Values estimated by a neural network for possibly hypothetical materials (not simulated directly)

1. amorphous Ho2Sn2O7 on 4H-SiC: ML-r2SCAN with hybrid band edges (remark: a learned potential made the glass; this method failed a lab check; 4f levels left out) CBO (insulator − the semiconductor) -1.11 eV
2. Sc0.8Si0.2O1.16N0.29/GaN insulator-semiconductor interface: ML-r2SCAN with hybrid band edges (remark: a learned potential made the glass; this method failed a lab check) CBO (insulator − the semiconductor) 1.81 eV
3. Al0.6P0.4O1.16N0.5/Ge insulator-semiconductor interface: ML-r2SCAN with hybrid band edges (remark: a learned potential made the glass; this method failed a lab check) CBO (insulator − the semiconductor) 3.41 eV
4. Sn0.8Al0.2O1.9/GaSb insulator-semiconductor interface: ML-r2SCAN with hybrid band edges (remark: a learned potential made the glass; this method failed a lab check) CBO (insulator − the semiconductor) -0.63 eV
5. amorphous Y0.7Si0.3O1.41N0.16 on Ge: ML-r2SCAN with hybrid band edges (remark: a learned potential made the glass; this method failed a lab check) CBO (insulator − the semiconductor) 2.80 eV
6. amorphous Er0.6Mg0.4O1.3 on 4H-SiC: ML-r2SCAN with hybrid band edges (remark: a learned potential made the glass; this method failed a lab check; 4f levels left out) CBO (insulator − the semiconductor) -0.04 eV
7. Nb2Ti2O9/Ge insulator-semiconductor interface: ML-r2SCAN with hybrid band edges (remark: a learned potential made the glass; this method failed a lab check) CBO (insulator − the semiconductor) 1.08 eV
8. amorphous Y0.7Si0.3O1.65 on monolayer WSe2: ML-r2SCAN with hybrid band edges (remark: a learned potential made the glass; this method failed a lab check) CBO (insulator − the semiconductor) 2.52 eV
9. Er0.8La0.2O1.09N0.27/GaN insulator-semiconductor interface: ML-r2SCAN with hybrid band edges (remark: a learned potential made the glass; this method failed a lab check; 4f levels left out) CBO (insulator − the semiconductor) 1.09 eV
10. Si0.8Sc0.2O1.16N0.5/Si insulator-semiconductor interface: ML-r2SCAN with hybrid band edges (remark: a learned potential made the glass; this method failed a lab check) CBO (insulator − the semiconductor) 2.16 eV
11. amorphous Zn0.8Ti0.2O1.2 on monolayer MoS2: ML-r2SCAN with hybrid band edges (remark: a learned potential made the glass; this method failed a lab check) CBO (insulator − the semiconductor) 1.11 eV
12. Dy0.9Sc0.1O1.5/InP insulator-semiconductor interface: ML-r2SCAN with hybrid band edges (remark: a learned potential made the glass; this method failed a lab check; 4f levels left out) CBO (insulator − the semiconductor) 2.28 eV
13. Sr0.7Hf0.3O1.3/ML WS2 insulator-semiconductor interface: ML-r2SCAN with hybrid band edges (remark: a learned potential made the glass; this method failed a lab check) CBO (insulator − the semiconductor) 3.19 eV
14. NbN1.04O0.44/3C-SiC insulator-semiconductor interface: ML-r2SCAN with hybrid band edges (remark: a learned potential made the glass; this method failed a lab check) CBO (insulator − the semiconductor) 0.28 eV
15. amorphous P0.7In0.3O2.2 on 4H-SiC: ML-r2SCAN with hybrid band edges (remark: a learned potential made the glass; this method failed a lab check) CBO (insulator − the semiconductor) 1.95 eV
16. Si0.9Ca0.1O1.9/Ge insulator-semiconductor interface: ML-r2SCAN with hybrid band edges (remark: a learned potential made the glass; this method failed a lab check) CBO (insulator − the semiconductor) 4.14 eV
17. amorphous Hf2Ta2O9 on InGaAs2: ML-r2SCAN with hybrid band edges (remark: a learned potential made the glass; this method failed a lab check) CBO (insulator − the semiconductor) 2.39 eV
18. Mg0.2Sr0.8O/4H-SiC insulator-semiconductor interface: ML-r2SCAN with hybrid band edges (remark: a learned potential made the glass; this method failed a lab check) CBO (insulator − the semiconductor) -0.48 eV
19. amorphous Ti0.6P0.4O2.2 on 4H-SiC: ML-r2SCAN with hybrid band edges (remark: a learned potential made the glass; this method failed a lab check) CBO (insulator − the semiconductor) 0.61 eV
20. Ti0.6La0.4S1.31N0.33/4H-SiC insulator-semiconductor interface: ML-r2SCAN with hybrid band edges (remark: a learned potential made the glass; this method failed a lab check) CBO (insulator − the semiconductor) -0.19 eV
21. CaO/ML WS2 insulator-semiconductor interface: ML-r2SCAN with hybrid band edges (remark: a learned potential made the glass; this method failed a lab check) CBO (insulator − the semiconductor) 2.66 eV
22. BeHfO2/GaN insulator-semiconductor interface: ML-r2SCAN with hybrid band edges (remark: a learned potential made the glass; this method failed a lab check) CBO (insulator − the semiconductor) 1.89 eV
23. amorphous TiSiO4 on GaN: ML-r2SCAN with hybrid band edges (remark: a learned potential made the glass; this method failed a lab check) CBO (insulator − the semiconductor) 1.67 eV
24. BYO3/ML WS2 insulator-semiconductor interface: ML-r2SCAN with hybrid band edges (remark: a learned potential made the glass; this method failed a lab check) CBO (insulator − the semiconductor) 2.91 eV
25. Er2Ba2O5/GaN insulator-semiconductor interface: ML-r2SCAN with hybrid band edges (remark: a learned potential made the glass; this method failed a lab check; 4f levels left out) CBO (insulator − the semiconductor) 1.24 eV
26. Dy0.9Ta0.1O0.97N0.42/Ge insulator-semiconductor interface: ML-r2SCAN with hybrid band edges, after melting in r2SCAN (remark: this method failed a lab check; 4f levels left out) CBO (insulator − the semiconductor) 1.91 eV
27. B0.9Be0.1O1.45/ML WSe2 insulator-semiconductor interface: ML-r2SCAN with hybrid band edges (remark: a learned potential made the glass; this method failed a lab check) CBO (insulator − the semiconductor) 2.84 eV
28. amorphous Ti0.5Y0.5O1.27N0.32 on GaN: ML-r2SCAN with hybrid band edges (remark: a learned potential made the glass; this method failed a lab check) CBO (insulator − the semiconductor) 0.79 eV
29. Al0.7Si0.3O1.2N0.3/Si insulator-semiconductor interface: ML-r2SCAN with hybrid band edges (remark: a learned potential made the glass; this method failed a lab check) CBO (insulator − the semiconductor) 1.60 eV
30. amorphous Ga0.6Y0.4O0.91N0.39 on Ga2AsP: ML-r2SCAN with hybrid band edges (remark: a learned potential made the glass; this method failed a lab check) CBO (insulator − the semiconductor) 0.33 eV
31. Ba0.9In0.1O1.05/4H-SiC insulator-semiconductor interface: ML-r2SCAN with hybrid band edges (remark: a learned potential made the glass; this method failed a lab check) CBO (insulator − the semiconductor) -0.56 eV
32. Si0.7Dy0.3O1.59N0.18/SiGe insulator-semiconductor interface: ML-r2SCAN with hybrid band edges (remark: a learned potential made the glass; this method failed a lab check; 4f levels left out) CBO (insulator − the semiconductor) 2.79 eV